Estimates, from a fitted model

Each compound, then its ML-estimated formation enthalpy [eV/atom]
Pb<sub>3</sub>SO<sub>5</sub>Br<sub>2</sub>: -1.38
CsC (space group I4<sub>1</sub>/acd, no. 142): -0.02
AsNO: -0.47
Ga<sub>3</sub>Bi<sub>4</sub>Sb: -0.08
Bi0.73Sb0.27: -0.01
KCu<sub>2</sub>S<sub>2</sub>: -0.69
Hf5Al3: -0.37
Ni<sub>4</sub>As<sub>2</sub>O<sub>7</sub>: -1.34
Sc<sub>3</sub>SmO<sub>6</sub>: -3.91
DyFO: -4.22
CoS<sub>4</sub>Sb<sub>2</sub>: -0.36
CsFeK2O3: -1.70
Nd<sub>2</sub>Ga: -0.50
Co2Ir3O8: -1.01
InPt5: -0.22
HoErO<sub>3</sub> (space group Pnma, no. 62): -3.91